formula  space group  method  smallest principal plasma frequency [eV]
TaNb2Sb  P4/nmm  ML-r2SCAN+rVV10  2.32
Sr3Pd8Zn  R3m  ML-r²SCAN  2.78
Pd3Sn2  P-3m1  ML-r²SCAN  5.07
tetragonal Ti6Fe6Mo10Pt4C7  P4/m  ML-r²SCAN  1.67
monoclinic CaMgTaIr2  Cm  ML-r²SCAN  2.94
tetragonal Ca2Rh3Ag4Sn  P-4m2  ML-r²SCAN  3.12
orthorhombic La4Cu3Sn8Pt  Imma  ML-r²SCAN  2.23
tetragonal TaMn3V4Cr2  P4/mmm  ML-r²SCAN  2.49
trigonal Ba2ScGa2Ni2Pt3  P3m1  ML-r²SCAN  1.67
orthorhombic Sc4GeCSb  Cmcm  ML-r²SCAN  2.04
Au2Sn17  R-3m  ML-r²SCAN  4.06
Y3Rh4Sn4  Immm  ML-r²SCAN  2.32
orthorhombic Ca2Pt3Sb4  Fmmm  ML-r²SCAN  2.38
monoclinic La3Pt4Si2  C2/m  ML-r²SCAN  2.17
hexagonal LaNb3Sn20Rh12  P-6  ML-r²SCAN  1.18
Ca2Rh3CuIn4  P-4m2  ML-r²SCAN  3.65
trigonal As3Mn8In  P3m1  ML-r²SCAN  1.10
orthorhombic Zr3MnRh2  Cmmm  ML-r²SCAN  3.79
orthorhombic Pd6Mn5Ni  Immm  ML-r²SCAN  2.82
Y4Pd3La  Pmm2  ML-r²SCAN  2.02
monoclinic CaMoInGa  C2/m  ML-r²SCAN  1.76
triclinic Ca2In5Sn5  P-1  ML-r²SCAN  4.17
monoclinic Dy2Fe2Ge2C  C2/m  ML-r²SCAN  1.22
monoclinic Y4SbAs2P  P2/m  ML-r2SCAN+rVV10  1.71